Predictions of a model fitted to DFT for known or invented materials:

Sn4IrRhMg2 [Amm2]
functional: ML-r2SCAN
imaginary part of the dielectric function at 633 nm: 20.3

Mg5Zn4Sn [P4/mmm]
functional: ML-r2SCAN
imaginary part of the dielectric function at 633 nm: 11.9

HfYTh2As4 [P2/m]
functional: ML-r2SCAN
imaginary part of the dielectric function at 633 nm: 5.7

GdAuAl4In2 [R-3m]
functional: ML-r2SCAN
imaginary part of the dielectric function at 633 nm: 27.9